Machine-learning estimates, not calculations

With ML-predicted r2SCAN+rVV10, we obtain for a monoclinic Pd7Se2(10-1)/orthorhombic NaAlF4(010) stack (remark: this method failed a lab check: work of separation) a work of separation of 0.4 J/m².
Calculations on P63/mmc Ti(0001) on Cmcm Hf3AlN(021) with ML-predicted r2SCAN+rVV10 yield a work of separation of 4.21 J/m².